At the ML-r2SCAN+rVV10 level, monoclinic CsNaNdCl5 (P21) (remark: without LO-TO splitting) shows a highest-frequency Γ mode without LO–TO splitting of 280 cm⁻¹.

According to ML-r2SCAN+U, monoclinic PbMoO5 (C2/c) (remark: without LO-TO splitting) has a highest-frequency Γ mode without LO–TO splitting of 930 cm⁻¹.

According to ML-r2SCAN meta-GGA, orthorhombic CsNaS (Pnma) (remark: without LO-TO splitting) has a highest-frequency Γ mode without LO–TO splitting of 235 cm⁻¹.

At the ML-r2SCAN meta-GGA level, triclinic Sr2Ca2Zn3Mo5O22 (P-1) (remark: without LO-TO splitting) shows a highest-frequency Γ mode without LO–TO splitting of 939 cm⁻¹.